Surrogate-model predictions for materials that may not exist (not calculations).

With ML-r²SCAN+rVV10, we obtain for Rb3Sr2VO6 (space group C2/m, no. 12) a shear modulus G of 37.1 GPa.
Calculations on a CoSn2 (101) (I4/mcm) contact to BaCu2S2 (001) (Pnma) with ML-r²SCAN+rVV10 with HSE06 band edges (remark: this method failed a lab check) yield an n-type Schottky barrier height of 1.41 eV.
Calculations on antimony in silver at 650 K with ML-DFT (r2SCAN) yield an intergranular segregation free energy of -0.16 eV.
Calculations on La9Y3Al8Pd4 (space group P4mm, no. 99) with ML-DFT (r2SCAN) yield a predicted VBM–CBM gap of 0.00 eV.
With ML-r²SCAN+rVV10, we obtain for the Sb2Te3 monolayer/TiSe2 interface an unrelaxed work of separation W_sep of 0.27 J m-2.
With ML-r²SCAN+rVV10, we obtain for the interface between Ir (111) and NbN (001) (remark: this method failed a lab check) an ideal work of separation of 3.60 J m-2.
With ML-DFT (r2SCAN), we obtain for ZrZn2Ge (space group I4/mmm) a B0 of 109 GPa.
With ML-DFT (r2SCAN), we obtain for Sn14GePtO32 (space group Pbca, no. 61) a B0 of 214 GPa.
Calculations on a crystalline W3Ta/ZrO2 stack with ML-DFT (r2SCAN) (remark: a learned potential made the glass) yield an unrelaxed work of separation of 3.49 J m-2.
Calculations on GeB9 (space group R3m) with ML-DFT (r2SCAN) yield a high-frequency dielectric constant ε∞ (r2SCAN) of 8.8.
With ML-r²SCAN+rVV10, we obtain for amorphous B–C (67 at.% B and 33 at.% C, mass density 2.656 g cm⁻³) (remark: a learned potential made the glass) a modulus of elasticity of 429 GPa.
With ML-hybrid DFT (HSE06), we obtain for Li2YScTe4 (space group P2/m, no. 10) a predicted VBM–CBM gap of 1.25 eV.
Calculations on Ti2Pr2Au (space group Cmcm, no. 63) with ML-DFT-PBEsol yield a shear modulus G of 24.6 GPa.
Calculations on a film of Ba0.7Lu0.3O1.15 on 4H-SiC with ML-r²SCAN with hybrid band edges (remark: a learned potential made the glass; this method failed a lab check) yield a conduction-band offset ΔEc (barrier for electrons) of -0.31 eV.
With ML-r²SCAN+rVV10 with HSE06 band edges, we obtain for NaI (100) (Fm-3m) on La2Zr2O7 (110) (Fd-3m) a ΔEv (NaI relative to La2Zr2O7) of 1.05 eV.
Calculations on AgMgPdF6 (space group C2/c, no. 15) with ML-DFT (r2SCAN) yield a hole mass of 3.7 mₑ.
Calculations on Ti(0001) on AlF3(11−20) (rhombohedral trifluoride structure) with ML-r²SCAN+rVV10 with HSE06 band edges yield an n-type Schottky barrier height of 3.15 eV.
Calculations on Nb3MoO7Se (space group R3m, no. 160) with ML-hybrid DFT (HSE06) yield a predicted VBM–CBM gap of 0.40 eV.
Calculations on Ge(Sb) in ScSbTe3 (space group Pnma, no. 62) with ML-DD-RSH-CAM (remark: further charges may be stable) yield a (0/-) acceptor level above the valence band of 0.02 eV.
Calculations on yttrium in silver at 450 K with ML-DFT (r2SCAN) yield an intergranular segregation free energy of -0.45 eV.
With ML-r²SCAN+rVV10, we obtain for amorphous Ge–As–Te–Se (31 at.% Ge, 19 at.% As, 41 at.% Te and 9 at.% Se) (remark: a learned potential made the glass) a modulus of elasticity of 23.8 GPa.
Calculations on β-Ga2O3 (100) with a HfAl3 overlayer with ML-DFT (r2SCAN) yield an interfacial energy γ of -2.55 J m-2.
With ML-DFT (r2SCAN), we obtain for Y5Hf2Sc4SbRu2 (space group Cm, no. 8) a heat of formation of -0.37 eV/atom.
With ML-DFT (r2SCAN), we obtain for Li2V3O5 (space group P4_1, no. 76) (T = 300 K) a lattice thermal conductivity κl in the absence of isotopic disorder of 9.3 W/mK.